Neural-network predictions for materials that may not exist.

glassy silicon magnesium strontium oxynitride (Mg/(Si+Mg+Sr) = 0.21, Sr/(Si+Mg+Sr) = 0.18, N/(N+O) = 0.07) was studied in an ML model of a learned potential, where its density equals 2.93 g/cm³.
Within ML-r2SCAN+rVV10, glassy Sn0.63Si0.29W0.08O2.08 (remark: a learned potential made the glass) is found to have a density of 5.24 g/cm³.